ML-DFT-r2SCAN predicts that a Cu2Re4Si5(101) slab (space group Ibam) has a surface energy per unit area of 1.9 J/m^2. ML-r2SCAN+rVV10 gives K3YSc2S6 (space group C2/m) (remark: without LO-TO splitting) a top zone-centre optical mode of 326 1/cm.